Calculated results with some random noise added

Within approximate HSE06, a missing Hf atom beside a Ti_Hf substitution in polar orthorhombic HfO2 (remark: Ti_Hf–v_Hf can rearrange into a lower defect; v_Hf can rearrange into a lower defect) is found to have a charge-conserving binding energy for Ti_Hf(0) + v_Hf(-2) → Ti_Hf–v_Hf(-2) of 0.71 eV.